Q: What does ML-r²SCAN give for Ta3CoY2C (Fd-3m)?
A: The elastic modulus is 185 GPa.